Neural-network predictions for real and hypothetical materials.

When non-crystalline 89.5SiO₂·10.5Al₂O₃ is calculated with ML-r2SCAN (remark: a learned potential made the glass), the energy of formation per atom is -2.93 eV atom⁻¹.
We ran ML-r2SCAN on W₂CrIr₉ (space group No. 123) and found that its predicted band gap is 0.00 eV.
We ran ML-r2SCAN+rVV10 with HSE06 band edges on monolayer HfSe2 on TaC(100) (remark: this method failed a lab check) and found that its n-type Schottky barrier height is 0.19 eV.
When a (001)-oriented surface of MnAlRu (space group No. 69) is calculated with ML-RPBE, the *OH adsorption energy ΔE from RPBE is -0.63 eV.
We ran ML-r2SCAN on CrN₂ (space group No. 14) and found that its formation enthalpy is -0.22 eV atom⁻¹.
When Ir₃Sc on top of amorphous ZrO₂ is calculated with ML-r2SCAN (remark: a learned potential made the glass; this method failed a lab check), the effective work function (EWF) is 4.23 eV.
We ran ML-r2SCAN+rVV10 with HSE06 band edges on an Ag(111) contact to ML MoTe₂ (remark: this method failed a lab check) and found that its n-type Schottky barrier height is 0.42 eV.
When a-Ni₉₃P₇ is calculated with ML-r2SCAN (remark: a learned potential made the glass; the modulus is about 15% above a fully relaxed glass's), the modulus of elasticity is 125 GPa.
When the Hg₀.₀₆₂₅Zn₀.₆₈₇₅Cd₀.₂₅Te/Si heterojunction, (001) orientation, at the in-plane lattice constant of GaAs is calculated with ML-HSE06 + SOC (remark: this method failed a lab check), the barrier height for electrons going from Hg₀.₀₆₂₅Zn₀.₆₈₇₅Cd₀.₂₅Te to Si is -0.75 eV.
We ran ML-r2SCAN on LaRh₃ deposited on ZnO(000-1) and found that its interfacial energy per unit area (γ_int) is -1.91 J m⁻².
When a neutral oxygen vacancy (V_O) in Pb₂UO₂(IO₄)₂ (space group No. 2) (in the oxygen-rich limit) is calculated with ML-r2SCAN, the E_form is 1.57 eV.
When InOs on top of amorphous HfO₂ is calculated with ML-r2SCAN (remark: a learned potential made the glass; this method failed a lab check), the effective work function (EWF) is 3.95 eV.
We ran ML-r2SCAN+rVV10 on CsPrMnSe₃ (space group No. 63) and found that its conduction-band effective mass is 2.02 m_e.
We ran ML-r2SCAN+U on Lu2MnO4 (space group P21/c) and found that its conduction-band effective mass is 0.47 m_e.
When BaCa₂La₄Y₈Se₁₅ (space group No. 160) is calculated with ML-r2SCAN, the predicted band gap is 0.00 eV.
We ran an ML model of a dielectric-dependent hybrid + SOC on the AgNbO₃/SrHfO₃ heterojunction, (001) orientation, at the in-plane lattice constant of KTa₀.₇₅Nb₀.₂₅O₃ (remark: this method failed a lab check) and found that its barrier height for holes going from AgNbO₃ to SrHfO₃ is 1.20 eV.
We ran ML-HSE06 + SOC on the GaAs/InAlP (37.5% In) heterojunction, (110) orientation, at the in-plane lattice constant of Ge (remark: this method failed a lab check) and found that its barrier height for electrons going from GaAs to In₀.₃₇₅Al₀.₆₂₅P is 0.08 eV.
When Cr₃C₂(001) (Pnma) on top of LaNbO₄(22-1) (C2/c) is calculated with ML-r2SCAN+rVV10 (remark: this method failed a lab check), the ideal work of separation is 1.95 J m⁻².
We ran ML-r2SCAN on CoZn₂Si (space group No. 4) and found that its plasma frequency is 2.52 eV.
When substitutional cobalt on the calcium site (Co_Ca) in NaCaAs (space group No. 129) is calculated with ML-r2SCAN with HSE06 band edges (remark: further charges may be stable), the (0/1-) acceptor level above the valence band is 1.27 eV.
When Bi₂AsSe₂ (space group No. 12) is calculated with ML-r2SCAN (remark: without LO-TO splitting), the maximum zone-center phonon frequency (no LO-TO splitting) is 224 cm-1.
When a (102)-oriented surface of Ti₈Cd₄H₃N (space group No. 99) is calculated with ML-RPBE, the *OH adsorption energy ΔE from RPBE is -2.02 eV.
We ran ML-r2SCAN+rVV10 on Sr4Bi27Te42Se4 (space group F-43m) and found that its predicted band gap is 0.00 eV.
We ran ML-r2SCAN+rVV10 with HSE06 band edges on Ga₂O₃(01−12) (corundum type) with a Cu(111) overlayer and found that its n-type Schottky barrier height is 1.43 eV.
When a hydrogen interstitial (Hᵢ) in CuRuO₂ (space group No. 166) is calculated with ML-DD-RSH-CAM (remark: further charges may be stable), the (1+/0) donor level above the valence band is 0.80 eV.
We ran ML-r2SCAN+rVV10 on a single ruthenium impurity atom in Bi-II and found that its E_sol relative to the pure solute element is 1.94 eV.
When an amorphous SiO₂/HfO₂ stack with an oxide layer whose cations are 75% titanium and 25% gadolinium is calculated with ML-r2SCAN (remark: a learned potential made the glass; this method failed a lab check; the HfO2 is largely crystalline), the ΔVt is -0.142 V.
We ran ML-r2SCAN+rVV10 on C₇H₆CoN₄ (space group No. 15) and found that its conduction-band effective mass is 15.1 m_e.
When MgEr on Ge(111) is calculated with ML-r2SCAN with HSE06 band edges (remark: this method failed a lab check; 4f levels left out), the n-type Schottky barrier height is 0.41 eV.
We ran ML-r2SCAN on Cd₃Hg₉Te₄Se₈ (space group No. 4) and found that its bulk elastic modulus is 44.0 GPa.
When a-Y₅₈Ag₁₂Sb₃₀ is calculated with ML-r2SCAN+rVV10 (remark: a learned potential made the glass), the modulus of elasticity is 58 GPa.
When NiV₂Sn₂O₁₀ (space group No. 2) (evaluated at temperature T = 300 K) is calculated with ML-r2SCAN+U, the lattice contribution to thermal conductivity in the isotopically pure limit is 6.4 W/m·K.